# Predictions of a model fitted to DFT for known or invented materials (not first-principles results)

| Crystal | Space group | Functional | Hole density-of-states effective mass [m0] |
|---|---|---|---|
| FrNpBiO6 | P3m1 | ML-r2SCAN | 18.0 |
| GdErSO2 | Pm | ML-r2SCAN | 1.65 |
| La4 N2 S1 Te2 | C2/m, #12 | ML-r2SCAN+rVV10 | 1.17 |
| C40H24O2 | P-1 | ML-r2SCAN+rVV10 | 6.3 |
| MgLa4O7 | Pmn21 | ML-r2SCAN | 5.1 |
| Cl2 I4 Rb2 U1 | C2/m, #12 | ML-r2SCAN+U | 4.7 |
| Ge1 Sc1 Te3 | C2, #5 | ML-r2SCAN+rVV10 | 0.95 |
| BaSrFeS3 | P-1 | ML-r2SCAN+rVV10 | 8.6 |